# ML estimates for known or invented materials

| Crystal | Symmetry | Theory | Linear spin-splitting coefficient of the conduction band [eV Å] |
|---|---|---|---|
| V2SeS3I6N4 | Pnma | ML-r²SCAN with spin–orbit coupling | 0.000 |